# Output of a DFT surrogate for possibly hypothetical materials (not simulated directly)

When Ni2In in contact with c-BN(001) is calculated with ML-r2SCAN with HSE06 band edges (remark: this method failed a lab check), the electron Schottky barrier is 3.43 eV. We ran ML-r2SCAN meta-GGA on Au8PdIn7Al8MnLu7 [#47] and found that its bulk elastic modulus is 98 GPa. We ran ML-r2SCAN+rVV10 on a film of lead(001) on ruthenium dioxide (110) (rutile type) (remark: this method failed a lab check) and found that its interfacial cleavage energy is 1.51 J/m2. When a-Te-As (8 at.% As, balance Te) is calculated with an ML model of a learned potential, the mass density ρ_m is 5.83 g/cc. We ran ML-HSE06 with spin–orbit coupling on an InSb0.1875As0.8125/Ga0.5625Al0.4375Sb heterostructure, (001) orientation, at the in-plane lattice constant of InP (remark: this method failed a lab check) and found that its conduction-band edge of the second layer above that of the first layer is 1.03 eV. We ran ML-r2SCAN+rVV10 on the (10-10) surface of GaIn5 [#189] and found that its E_vac − E_F is 4.06 eV. When a neutral N vacancy defect in ReMoZr2N4 [#31] (μ_N at the N-rich limit) is calculated with ML-r2SCAN meta-GGA, the defect formation enthalpy ΔH_f is 1.57 eV. We ran ML-HSE06 with spin–orbit coupling on a cadmium telluride/Hg0.375Cd0.625Se0.5625Te0.4375 heterostructure, (001) orientation, at the in-plane lattice constant of CdS0.1875Te0.8125 (remark: this method failed a lab check) and found that its conduction-band edge of the second layer above that of the first layer is -0.85 eV. When Al2CaGe2O8 [#147] is calculated with ML-r2SCAN meta-GGA, the modulus of elasticity in shear is 41.1 GPa. We ran ML-r2SCAN with HSE06's shift on a-P-Bi-In (35 at.% Bi and 10 at.% In, balance P) (remark: a learned potential made the glass; this method failed a lab check) and found that its predicted optical band gap E_g from the Tauc plot is 0.95 eV. When the (100) surface of SrMg3SiN4 [I41/a] is calculated with ML-r2SCAN meta-GGA, the surface energy γ is 1.59 J/m2. When La3Co7Al2 [R-3m] is calculated with ML-r2SCAN meta-GGA, the ΔE_f is -0.08 eV per atom.